# Surrogate-model predictions for materials that may not exist (not calculations)

## BaNdAlTe4 (P21/m)
ML-r²SCAN+rVV10 shifted to the HSE06 gap results
birefringence Δn at long wavelengths: 0.084

## SnURb2Se4 (P6_3/m)
ML-r²SCAN+rVV10 shifted to the HSE06 gap results
birefringence Δn at long wavelengths: 0.43